Surrogate-model predictions

Q: What does estimated HSE06 give for hafnium-site silicon next to hafnium-site tungsten in hafnium oxide in No. 29?
A: The binding energy (positive if they attract) (Si_Hf(-2) + W_Hf(-6) → Si_Hf–W_Hf(-8)) is -0.93 eV.